Throughout this document, values are a machine-learned model's estimates of what the named functional would produce, not calculations or measurements. Some random noise has been added.

The surrogate HSE06 value of the pair binding energy for neutral defects (positive = bound) for Ni on the Ge site paired with W on the Si site in zincblende Si₀.₅Ge₀.₅ (modeled as an ordered alloy) is 0.8 eV.
The surrogate r²SCAN data give the relaxed interfacial work of separation for the Nb(110)/polar orthorhombic hafnia-type HfO2(210) interface after the addition of B at a dose of 6.1e14 cm^-2 (remark: not checked against measurements) as 1.6 J/m².
Note on La on Ca's site next to interstitial Ag in CaF2 (Fm-3m): pair binding energy for neutral pair from neutral constituents (positive means attraction) with surrogate HSE06 is 0.59 eV.
The binding energy of the complex (energy released on pairing) for neutral defects for Be on a lattice site adjacent to Nb on a lattice site in α-germanium, according to surrogate HSE06, is 0.56 eV.
At the surrogate r²SCAN level, the relaxed interfacial work of separation for Al(001) in contact with MgO(001) across an interface containing 3.8 N atoms per square nanometre (remark: not checked against measurements) is 0.68 J/m².
The table lists the surrogate HSE06 E_bind (neutral pair from neutral constituents, positive means attraction) for Bi on O's site next to Na on La's site in hexagonal La2O3 (P-3m1) as about 2.6 eV.
Note on the Ag(111)/CoSi2(111) interface after the addition of O impurities at 2.3e14 cm⁻² (remark: this method has passed no lab check, and failed one on pairs that react): relaxed adhesion energy (work per area to split the interface, minimized over which surface keeps the impurity) with surrogate r²SCAN+rVV10 is about 2.0 J/m².
Evaluating the binding energy (energy cost of separating the pair) for neutral pair from neutral constituents for In on Hf's site next to S on O's site in HfZrO4 (Pc, an ordered alloy) with surrogate HSE06 gives 1.2 eV.
The relaxed work of separation for Ag(111) on Ti-terminated Ti5Si3(0001) with F at 0.43 monolayer coverage trapped beneath the film (remark: this method has passed no lab check, and failed one on pairs that react), according to surrogate r²SCAN+rVV10, is 1.2 J/m².
This section concerns the Ir(111)/Pt-terminated PtCoO2(0001) stack with S at a dose of 8.3e14 cm^-2 between the layers (remark: this method has passed no lab check, and failed one on pairs that react), whose work of adhesion (energy per area to part the interface into relaxed surfaces, leaving the impurity where the energy is lower) in surrogate r²SCAN+rVV10 is about 2.77 J/m².
The surrogate r²SCAN+rVV10 result for the work of separation after relaxation of a layer of Sb(0001) on a substrate of Si-terminated CoSi(111) with N at an areal density of 12.8 nm^-2 sandwiched between them (remark: this method has passed no lab check, and failed one on pairs that react) is 0.2 J/m².
For reference, the surrogate r²SCAN+rVV10 work of separation (relaxed separated slabs minus the joined interface, per unit area, with the impurity on its preferred side) for the Cd(0001)/TiO2-terminated BaTiO3(001) stack with 1.08 ML of O between the layers (remark: this method failed a lab check: a work of adhesion's change between two substrates) is about 0.51 J/m².
